At the ML-r²SCAN+rVV10 level, a-SnZnGaOx (Sn:Zn:Ga = 41:40:19) (remark: a learned potential made the glass) shows a Young's modulus of 116 GPa.

At the ML-r²SCAN with HSE06 band edges level, the ZnO(0001)/VRh3 interface (remark: this method failed a lab check) shows an electron Schottky barrier of -0.4 eV.